Output of a DFT surrogate for possibly hypothetical materials.

ML-r2SCAN+U run on CaCrO(AsO4) (P212121) finished: formation energy = -2.3 eV/atom
ML-DFT-r2SCAN run on TiZnLi2O4(120) slab (#31) finished: surface energy = 0.7 J/m2
ML-DFT-r2SCAN run on lanthanum metal (#194), Cr at infinite dilution finished: heat of solution from its element = 1.0 eV
ML-DFT-r2SCAN run on Bi7AgLa2 (#115) finished: bulk modulus = 49 GPa
ML-DFT-r2SCAN run on a-Mo–W (68 at.% Mo and 32 at.% W) (remark: a learned potential made the glass; the modulus is about 15% above a fully relaxed glass's) finished: Young's modulus = 189 GPa
ML-DFT-r2SCAN run on Mo7B3 (P63mc) finished: shear modulus = 126 GPa
ML-r2SCAN+rVV10 run on melt-quenched amorphous tantalum barium germanium oxide (Ba/(Ta+Ba+Ge) = 0.07, Ge/(Ta+Ba+Ge) = 0.06) (remark: a learned potential made the glass) finished: density = 7.2 g/cm³
ML-DFT-r2SCAN run on ZnCa3Te4 (#31) finished: predicted band gap = 2.5 eV
an ML model of a dielectric-dependent hybrid+SOC run on β-(Al0.375Ga0.625)2O3/β-Al0.25In0.25Ga1.5O3 heterojunction on a (−201) β-Al1.25Ga0.75O3 substrate (remark: this method failed a lab check) finished: hole barrier from the first layer into the second = -0.3 eV
ML-r2SCAN+rVV10 run on C7H8BBrO3 (P-1) finished: mean electron effective mass = 5 m_e
ML-DFT-PBEsol run on AuRhMo6 (#125) finished: predicted band gap = 0.0 eV
ML-r2SCAN+rVV10 run on 1L-α-In2Se3 (tetrahedral In down) on a Cd (0001) electrode finished: unrelaxed work of separation = 0.4 J/m²
ML-DFT-r2SCAN run on Li3SbSe3 (P-1) finished: electronic permittivity by r2SCAN = 5.6
ML-HSE06+SOC run on ZnCdSe (43.75% Zn)/InGaP (87.5% In) heterojunction on a (110) AlAs substrate (remark: this method failed a lab check) finished: hole barrier from the first layer into the second = -0.4 eV
ML-DFT-r2SCAN run on Al2HgSe2 (#166) finished: electronic permittivity by r2SCAN = 6.5
ML-DFT-r2SCAN run on Ru4Al6Y5Ca4(010) slab (#6) finished: surface energy = 1.1 J/m2
ML-r2SCAN+U on a learned potential's paths run on TbNi(SO4)(OH)3 (Pnma), H migration by the interstitial mechanism, charge: 2, path: the easiest finished: migration barrier = 0.4 eV
ML-r2SCAN+rVV10 with HSE06 band edges run on PtSi (011) [Pnma] contact to GeO2 (100) [P4_2/mnm] (remark: this method failed a lab check) finished: electron barrier = 0.0 eV
ML-DFT-r2SCAN run on V15Cr (Pm), (011) surface finished: work function = 3.9 eV
ML-DFT-r2SCAN run on MnInSi (P-1) finished: bulk modulus = 68 GPa
ML-DFT-HSE06 run on InAlO3 (#185), V(O) (remark: further charges may be stable) finished: transition level above valence band (+1/0) = 3.0 eV
ML-r2SCAN with HSE06 band edges run on SnZnLi2Se4 (#82), Sb(Sn), Δμ at the growth limit of lowest defect ΔHf (remark: further charges may be stable) finished: formation energy with Fermi level in mid gap = 0.7 eV
ML-DFT-r2SCAN run on amorphous SiO2/HfO2 with an oxide layer of 75% V and 25% Zr (remark: a learned potential made the glass; this method failed a lab check; the HfO2 is largely crystalline) finished: threshold shift = -0.19 V
ML-r2SCAN+U run on SrV3B4O12(1-10) slab (#1), from the bulk band edges finished: ionization energy = 4.9 eV
ML-DFT-r2SCAN run on Fr2K2Na2ZnNiO5 (P-1) (remark: without LO-TO splitting) finished: highest zone-center phonon frequency = 596 cm-1
ML-r2SCAN+rVV10 with HSE06 band edges run on La2O2Te (102) [I4/mmm]/BaTiO3 (010) [Amm2] heterojunction finished: valence offset (film less substrate) = 2.8 eV
ML-DFT-r2SCAN run on TmEr7Sb6 (#191) (remark: 4f levels left out) finished: predicted band gap = 0.0 eV
ML-DFT-r2SCAN run on CdPt5Ra4 (#12) finished: bulk modulus = 54 GPa
ML-DFT-PBEsol run on Fr4Nb4RhS4O23 (P41212) finished: formation energy = -2.0 eV/atom
ML-r2SCAN+U run on KMn3CrO8 (R3m) finished: formation energy = -2.0 eV/atom
ML-r2SCAN and r2SCAN+rVV10 run on ordered ZnTe0.125Se0.375S0.5 (#186) finished: electronic permittivity = 6.1
ML-DFT-r2SCAN run on Pt2Sc2Si (#15) finished: predicted band gap = 0.0 eV